Q: What does ML-HSE06 + spin-orbit coupling give for In0.375Al0.625As0.6875P0.3125/AlGaAs (Al content 43.75%) (substrate: In0.375Ga0.625As(001)) (remark: this method failed a lab check)?
A: The electron barrier from In0.375Al0.625As0.6875P0.3125 into Al0.4375Ga0.5625As is -0.07 eV.